Ga2Se3 (Cc), C on Se's site, in the growth that favours it most / ML-r2SCAN with HSE06 band edges (remark: further charges may be stable) / defect formation enthalpy with the Fermi energy at midgap: 2.96 eV
CsDyS2 (R-3m), interstitial Cs, in the growth that favours it most / ML-r2SCAN+rVV10 with HSE06 band edges (remark: further charges may be stable) / defect formation enthalpy with the Fermi energy at midgap: 2.14 eV
Sr2PO3N (Pnma), Li on Sr's site, in the growth that favours it most / ML-r2SCAN with HSE06 band edges (remark: further charges may be stable) / defect formation enthalpy with the Fermi energy at midgap: 1.05 eV
OsAs2 (Pnnm), interstitial P / an ML model of the study of a defect (r2SCAN+rVV10, against HSE06's band edges) (remark: further charges may be stable) / ΔE_f of the defect at midgap under optimal growth conditions for its formation: 3.81 eV
BaZrN2 (P4/nmm, #129), C_i defect, under the most favorable growth conditions for the defect / ML-r2SCAN with HSE06 band edges (remark: further charges may be stable) / defect formation enthalpy with the Fermi energy at midgap: 2.14 eV
GeSe2 (Fdd2, #43), C_Ge defect / an ML model of the study of a defect (r2SCAN+rVV10, against HSE06's band edges) (remark: further charges may be stable) / ΔE_f of the defect at midgap under optimal growth conditions for its formation: 2.00 eV
Ge3SiO8 (P3221), interstitial H / an ML model of the study of a defect (r2SCAN, against HSE06's band edges) (remark: further charges may be stable) / ΔE_f of the defect at midgap under optimal growth conditions for its formation: 0.36 eV
Cu2WS4 (I-42m, #121), Zn_Cu defect, under the most favorable growth conditions for the defect / ML-r2SCAN+rVV10 with HSE06 band edges (remark: further charges may be stable) / defect formation enthalpy with the Fermi energy at midgap: 1.40 eV